# Values estimated by a neural network for possibly hypothetical materials

Calculations on an Ir3Zn(0001) slab [P63/mmc, No. 194] with ML-BEEF-vdW, on RPBE's structures yield a ΔE_ads of O* (DFT, BEEF-vdW) of 0.4 eV.
With ML-r2SCAN with HSE06 band edges, we obtain for a substitutional Li impurity at the Mg site (Li_{Mg}) in majindeite (Mo3Mg2O8) (in the growth that favours it most) (remark: further charges may be stable) a midgap formation energy of 0.6 eV.
Calculations on Ga6RhMo5 [Immm, No. 71] with ML-r2SCAN meta-GGA yield a plasma frequency ωp of 3.6 eV.
Calculations on a Rh6Er3Si2(110) slab [Im-3m, No. 229] with ML-RPBE yield a RPBE adsorption energy of N of -1.0 eV.
With ML-r2SCAN meta-GGA, we obtain for Zn6PN2F3 [P4322] an electron effective mass m* of 0.3 m0.
With ML-r2SCAN meta-GGA, we obtain for Os2LuSiC [Cmcm, No. 63] a compression modulus of 230 GPa.
Calculations on an InLaCa2Te5(010) slab [Cmc21, No. 36] (from the bulk band edges) with ML-HSE06 hybrid DFT yield an ionisation energy of 5.8 eV.
With ML-r2SCAN on a learned potential's paths, we obtain for Vac_{Sr} migration in HfY6SrN8 [Fm-3m, No. 225] (ion charge: 3, path: the easiest) a barrier height for migration of 2.6 eV.